Surrogate-model predictions

Compound & Symmetry & System & Functional & Remark & Result \\
\hline
h-BN & P63/mmc & Al_B-P_N pair & ML-HSE06 & - & neutral binding energy 0.02 eV \\
α-Al2O3 & - & As_O-Si_O complex & ML-predicted HSE06 & - & complex binding energy for total charge -1 2.06 eV \\
hexagonal La2O3 & - & missing oxygen atom beside molybdenum on the lanthanum site & estimated HSE06 & - & binding energy of the pair in charge state -5 0.84 eV \\
Si & Fd-3m & Sn(i) carrying total charge +1, diamond-cubic & surrogate r2SCAN & - & diffusion barrier 1.03 eV \\
2H-WS2 & - & nearest-neighbour configuration of a single Zr atom replacing W and one Ca atom in place of a host W atom & ML-estimated HSE06 & - & binding energy (positive if they attract) (Ca_W(-1) + Zr_W(-1) → Ca_W–Zr_W(-2)) 0.37 eV \\
cubic ZnSe & - & S on Se's site next to Y on Zn's site & ML-predicted HSE06 & - & complex binding energy, S_Se(0) + Y_Zn(+1) → S_Se–Y_Zn(+1) 0.14 eV \\
zinc-blende ZnTe & - & first-neighbour pair formed by Re substituting for Zn and one Si atom in place of a host Zn atom & ML-estimated HSE06 & shallow levels aren't counted & transition level above valence band (+2/+1) 1.05 eV \\
wurtzite GaN & - & Sb on Ga's site next to interstitial Na & ML-estimated HSE06 & - & binding energy (positive if they attract) (between neutral defects) -0.18 eV \\
monoclinic HfO2 & P21/c & Ba_Hf-Mn_i pair & ML-predicted HSE06 & - & reaction energy gain for Ba_Hf(0) + Mn_i(+3) → Ba_Hf–Mn_i(+3) 1.98 eV \\
rutile GeO2 & - & La interstitial [+3] & ML-estimated r2SCAN & - & migration barrier 2.02 eV \\
monoclinic ZrO2 & - & Nb on Zr's site next to Zr on O's site & estimated HSE06 & - & stabilization energy of the pair in Nb_Zr(-1) + Zr_O(0) → Nb_Zr–Zr_O(-1) 1.48 eV \\
zircon-type HfSiO4 & - & Sn on Si's site next to interstitial H & surrogate HSE06 & - & pair binding energy (Sn_Si(-1) + H_i(-1) → Sn_Si–H_i(-2)) 0.46 eV \\